Estimates, from a fitted model

Columns: ML-estimated zero-frequency dielectric constant; ML-estimated bandgap [electronvolts]; ML-estimated polycrystalline bulk modulus [GPa]
CaSi4SnO11 = 7.1 6.1 130
Sr0.1Ca3.9GdB3O10 = 10.6 6.1 110
trigonal Ba3As2ZnO9 (P-3m1, no. 164) = 14.4 4.7 80
RbLiTiO3 = 12.5 4.2 64
Ta8ZnAg4O23 = 43.7 3.6 180
AuAs0.98P0.02S4 = 8.8 1.7 14
As4Cl2O5 = 8.1 4.0 15
Mg0.099Mn0.891O = 17.7 3.8 150
In2(SiP2)3 = 15.0 1.3 71
Ba2NdVO6 = 21.1 3.1 90
K3Ca6Si2I3O22 = 11.0 4.2 80
AgCO = 8.0 2.6 47
BaI0.99Cl0.01Br = 9.1 5.5 26
BaHf0.19Ti0.81O3 = 143 3.3 130
MnMoRuO6 = 16.7 1.4 110
Ce2ReO5 = 21.6 1.2 150
ZnCr2CuO8 = 9.1 1.6 73
NdNbCd2O6 = 29.6 3.3 140
AsTiAlO6 = 15.0 3.5 130
PrNbCu3Ge4O15 = 15.2 2.6 120
NdMnTaO6 = 26.3 2.3 160
Bi0.95La0.05S1.007O0.015 = 67 0.56 45
cubic Rb0.6Cs0.4F (Fm-3m, no. 225) = 7.2 9.9 27
CdMoH2O5 = 7.9 4.0 47